compound & space group & functional & smallest vertical gap relative to the band gap E$_{g}$, both from DD-r2SCANH [eV] \\
\hline
AlZnPTe & R3m & ML-DD-r2SCANH with spin-orbit coupling & 0.312 \\
PbCs$_{2}$Si & I$\bar{4}$2d & ML-DD-r2SCANH with spin-orbit coupling & 0.039 \\